Approximate values from a learned model for possibly hypothetical materials (not simulated directly).

ML-DFT (r2SCAN) run on monoclinic PrK₂SbS₄ in Cm, monoclinic finished: ion-clamped dielectric constant (r²SCAN) = 5.53
ML-r²SCAN and r²SCAN+rVV10 run on orthorhombic MnRbKSe₂ in Ibam, orthorhombic finished: electronic contribution to the dielectric constant = 3.93
ML-DFT (r2SCAN) run on orthorhombic Zn₂HgGe₃As₆ in Pna2₁, orthorhombic finished: ion-clamped dielectric constant (r²SCAN) = 14.8
ML-DFT (r2SCAN) run on Mg5Ga6O14 in Cmc21 finished: electronic contribution to the dielectric constant = 3.20
ML-hybrid DFT (HSE06) run on tetragonal Sr₄GeO₅ in I4, tetragonal finished: electronic contribution to the dielectric constant = 3.70
ML-DFT (r2SCAN) run on orthorhombic La₅Hf₃Sb₃Pd₂O₂₃ in Pna2₁, orthorhombic finished: electronic contribution to the dielectric constant = 4.80
ML-DFT (r2SCAN) run on LiThNpO6 in Pbcn finished: ion-clamped dielectric constant (r²SCAN) = 4.71
ML-DFT (r2SCAN) run on rhombohedral Mg₃PSe₄H₃ in R3, rhombohedral finished: electronic contribution to the dielectric constant = 3.88
ML-hybrid DFT (HSE06) run on Ba2LuNbO6 in Fm-3m finished: electronic contribution to the dielectric constant = 4.26
ML-DFT (r2SCAN) run on tetragonal Sr₄GeTe₂ in I4̄2d, tetragonal finished: ion-clamped dielectric constant (r²SCAN) = 8.4
ML-HSE06, on the structure from r²SCAN+U run on monoclinic Ti₂HfS₆ in C2/m, monoclinic finished: electronic contribution to the dielectric constant = 9.4
ML-hybrid DFT (HSE06) run on PtS2 in P63mc finished: electronic contribution to the dielectric constant = 11.4